Na2CuCl3 (space group P-1) / ML-r2SCAN+rVV10 / effective mass of a hole (m*h): 8.7 m_0
Ga3Al2N5 (space group Cmc2_1, No. 36) / ML-r2SCAN / effective mass of a hole (m*h): 1.56 m_0